Surrogate-model predictions

1. A15 Nb3Au(100)/rhombohedral ScBO3(10-14) interface: ML-predicted r2SCAN+rVV10 (remark: this method failed a lab check: work of separation) W_sep 1.34 J/m2
2. tetragonal Dy2O2Te(101)/orthorhombic K2Se3(110) interface: ML-predicted r2SCAN+rVV10 W_sep 0.55 J/m2
3. Pm-3m AuZn(100) on Fm-3m VN(100): ML-predicted r2SCAN+rVV10 W_sep 1.49 J/m2
4. D03-ordered Fe3Al(100)/orthorhombic WTe2(001) interface: ML-predicted r2SCAN+rVV10 W_sep 1.24 J/m2
5. monoclinic ScNbO4(010)/orthorhombic Sr3GeO(010) interface: ML-predicted r2SCAN+rVV10 W_sep 1.49 J/m2
6. InSe(0001) (P-6m2)/tetragonal Ag2BaGeS4(110) interface: ML-predicted r2SCAN+rVV10 W_sep 0.35 J/m2
7. tetragonal Ta2Si(112)/H-phase Ti2AlN(0001) interface: ML-predicted r2SCAN+rVV10 W_sep 4.68 J/m2
8. P63/mmc Dy(0001) on Cmcm CaSO4(100): ML-predicted r2SCAN+rVV10 (remark: this method failed a lab check: work of separation) W_sep 1.17 J/m2
9. cubic ScSe(100)/orthorhombic La2TiO5(100) interface: ML-predicted r2SCAN+rVV10 (remark: this method failed a lab check: work of separation) W_sep 1.59 J/m2
10. Pm-3m VTc(100) on Pmmn Cu3Sn(021): ML-predicted r2SCAN+rVV10 W_sep 3.55 J/m2
11. cubic LaPt2(111)/orthorhombic BaAg2(011) interface: ML-predicted r2SCAN+rVV10 W_sep 1.41 J/m2
12. cubic SrPd2(111)/trigonal CaMg2Sb2(0001) interface: ML-predicted r2SCAN+rVV10 (remark: this method failed a lab check: work of separation) W_sep 1.37 J/m2
13. hexagonal TaB2(0001)/rhombohedral NaInS2(10-14) interface: ML-predicted r2SCAN+rVV10 (remark: this method failed a lab check: work of separation) W_sep 2.27 J/m2
14. monoclinic V2O5(001)/cubic KBr(110) interface: ML-predicted r2SCAN+rVV10 W_sep 0.28 J/m2
15. CuPd(110)/MoB(112) interface: ML-predicted r2SCAN+rVV10 (remark: this method has passed no lab check, and failed one on pairs that react) W_sep 3.87 J/m2
16. cubic SrMg(110)/cubic CuI(110) interface: ML-predicted r2SCAN+rVV10 (remark: this method failed a lab check: work of separation) W_sep 1.23 J/m2
17. trigonal Sb2Te(0001)/hexagonal Ta5N6(0001) interface: ML-predicted r2SCAN+rVV10 W_sep 1.72 J/m2
18. cubic FeNi3(111)/cubic LaNi2(111) interface: ML-predicted r2SCAN+rVV10 W_sep 3.21 J/m2
19. monoclinic Pd5B2(100)/cubic LuPd(111) interface: ML-predicted r2SCAN+rVV10 W_sep 3.81 J/m2
20. P6/mmm TiB2(0001) on Im-3m Na(100): ML-predicted r2SCAN+rVV10 W_sep 1.79 J/m2
21. cubic SiC2N4(100)/cubic GeTe(100) interface: ML-predicted r2SCAN+rVV10 W_sep 0.66 J/m2
22. trigonal Ti2O(01-11)/orthorhombic CoGe2(110) interface: ML-predicted r2SCAN+rVV10 W_sep 3.34 J/m2
23. t-HfO2(001)/tetragonal SrHCl(001) interface: ML-predicted r2SCAN+rVV10 W_sep 0.31 J/m2
24. hexagonal Ti2GaC(0001)/monoclinic BaBiO3(111) interface: ML-predicted r2SCAN+rVV10 (remark: this method failed a lab check: work of separation) W_sep 5.03 J/m2